Learned estimates of DFT results (not simulated directly).

ML-r²SCAN predicts that a film of Zn$_{3}$Sb on amorphous HfO$_{2}$, with 7 interfacial O atoms per nm² (remark: a learned potential made the glass) has a work of adhesion W$_{ad}$ for rigid separation of 3.20 J/m^2. ML-r²SCAN gives a film of GaZr on amorphous SiO$_{2}$ (remark: a learned potential made the glass) a work of adhesion W$_{ad}$ for rigid separation of 1.08 J/m^2. ML-r²SCAN gives a film of Ru$_{3}$Rh on amorphous ZrO$_{2}$, with 7 interfacial O atoms per nm² (remark: a learned potential made the glass) a work of adhesion W$_{ad}$ for rigid separation of 1.96 J/m^2. ML-r²SCAN gives Co3Ti on amorphous ZrO2 (remark: a learned potential made the glass) a work of adhesion W$_{ad}$ for rigid separation of 2.97 J/m^2. ML-r²SCAN gives a film of AgRe on amorphous HfO$_{2}$ (remark: a learned potential made the glass) a work of adhesion W$_{ad}$ for rigid separation of 0.65 J/m^2. ML-r²SCAN predicts that a film of largely disordered TaHf on amorphous HfO$_{2}$ (remark: a learned potential made the glass) has a work of adhesion W$_{ad}$ for rigid separation of 4.01 J/m^2. ML-r²SCAN gives a film of TiSi on amorphous HfSiO$_{4}$ (remark: a learned potential made the glass) a work of adhesion W$_{ad}$ for rigid separation of 1.49 J/m^2. ML-r²SCAN gives a film of Co$_{3}$Zr on amorphous ZrO$_{2}$, with 2 interfacial O atoms per nm² (remark: a learned potential made the glass) a work of adhesion W$_{ad}$ for rigid separation of 3.61 J/m^2. ML-r²SCAN predicts that a film of crystalline WPt on amorphous HfSiO$_{4}$, with 7 interfacial O atoms per nm² (remark: a learned potential made the glass) has a work of adhesion W$_{ad}$ for rigid separation of 1.15 J/m^2. ML-r²SCAN predicts that a film of HfRe on amorphous HfO$_{2}$ (remark: a learned potential made the glass) has a work of adhesion W$_{ad}$ for rigid separation of 3.86 J/m^2. ML-r²SCAN predicts that a film of Ag on amorphous SiO$_{2}$ (remark: a learned potential made the glass) has a work of adhesion W$_{ad}$ for rigid separation of 0.19 J/m^2. ML-r²SCAN gives a film of crystalline PtYN$_{2}$ on amorphous Al$_{2}$O$_{3}$, with 4.5 interfacial O atoms per nm² (remark: a learned potential made the glass) a work of adhesion W$_{ad}$ for rigid separation of 3.01 J/m^2. ML-r²SCAN predicts that crystalline Ta3NiN4 on amorphous ZrO2 with 7 O/nm² between them (remark: a learned potential made the glass) has a work of adhesion W$_{ad}$ for rigid separation of 4.26 J/m^2. ML-r²SCAN predicts that a film of PdPb on amorphous SiO$_{2}$ (remark: a learned potential made the glass) has a work of adhesion W$_{ad}$ for rigid separation of 0.04 J/m^2. ML-r²SCAN gives a film of largely disordered La on amorphous ZrO$_{2}$ (remark: a learned potential made the glass) a work of adhesion W$_{ad}$ for rigid separation of 4.24 J/m^2. ML-r²SCAN gives a film of GaPb on amorphous ZrO$_{2}$ (remark: a learned potential made the glass) a work of adhesion W$_{ad}$ for rigid separation of 0.36 J/m^2. ML-r²SCAN gives a film of largely disordered CdZr on amorphous HfO$_{2}$, with 7 interfacial O atoms per nm² (remark: a learned potential made the glass) a work of adhesion W$_{ad}$ for rigid separation of 3.71 J/m^2. ML-r²SCAN gives a film of PdSi on amorphous Al$_{2}$O$_{3}$ (remark: a learned potential made the glass) a work of adhesion W$_{ad}$ for rigid separation of 1.24 J/m^2. ML-r²SCAN predicts that a film of largely disordered AgPb on amorphous Al$_{2}$O$_{3}$, with 4.5 interfacial O atoms per nm² (remark: a learned potential made the glass) has a work of adhesion W$_{ad}$ for rigid separation of 2.17 J/m^2. ML-r²SCAN gives crystalline Pd3Ta on amorphous ZrO2 (remark: a learned potential made the glass) a work of adhesion W$_{ad}$ for rigid separation of 2.75 J/m^2. ML-r²SCAN predicts that a film of Hf$_{3}$Ga on amorphous HfO$_{2}$ (remark: a learned potential made the glass) has a work of adhesion W$_{ad}$ for rigid separation of 3.44 J/m^2. ML-r²SCAN gives a film of MnTi on amorphous Al$_{2}$O$_{3}$ (remark: a learned potential made the glass) a work of adhesion W$_{ad}$ for rigid separation of 3.31 J/m^2. ML-r²SCAN predicts that Ni3Al on amorphous Al2O3 (remark: a learned potential made the glass) has a work of adhesion W$_{ad}$ for rigid separation of 1.56 J/m^2. ML-r²SCAN predicts that a film of crystalline MoTiN$_{2}$ on amorphous ZrO$_{2}$ (remark: a learned potential made the glass) has a work of adhesion W$_{ad}$ for rigid separation of 2.13 J/m^2. ML-r²SCAN predicts that a film of crystalline LuMo on amorphous HfO$_{2}$ (remark: a learned potential made the glass) has a work of adhesion W$_{ad}$ for rigid separation of 3.92 J/m^2. ML-r²SCAN gives a film of crystalline Ag$_{3}$V on amorphous HfO$_{2}$ (remark: a learned potential made the glass) a work of adhesion W$_{ad}$ for rigid separation of 1.50 J/m^2. ML-r²SCAN gives CoMg on amorphous ZrO2 with 4.5 O/nm² between them (remark: a learned potential made the glass) a work of adhesion W$_{ad}$ for rigid separation of 3.42 J/m^2. ML-r²SCAN predicts that a film of HfMg on amorphous ZrO$_{2}$ (remark: a learned potential made the glass) has a work of adhesion W$_{ad}$ for rigid separation of 2.66 J/m^2. ML-r²SCAN gives a film of crystalline SnTa on amorphous ZrO$_{2}$, with 7 interfacial O atoms per nm² (remark: a learned potential made the glass) a work of adhesion W$_{ad}$ for rigid separation of 2.35 J/m^2. ML-r²SCAN predicts that a film of largely disordered Zr$_{3}$Sr on amorphous HfO$_{2}$ (remark: a learned potential made the glass) has a work of adhesion W$_{ad}$ for rigid separation of 3.69 J/m^2. ML-r²SCAN gives a film of crystalline NbTaN$_{2}$ on amorphous ZrO$_{2}$, with 2 interfacial O atoms per nm² (remark: a learned potential made the glass) a work of adhesion W$_{ad}$ for rigid separation of 4.08 J/m^2. ML-r²SCAN predicts that a film of crystalline Au$_{3}$W on amorphous HfSiO$_{4}$ (remark: a learned potential made the glass) has a work of adhesion W$_{ad}$ for rigid separation of 0.74 J/m^2.